Estimated by a model fitted to DFT

formula & theory & work of separation [J/m²] \\
\hline
Pmmn RuB2(100)/Pm-3m MgAu(110) & estimated r2SCAN+rVV10 & 2.56 \\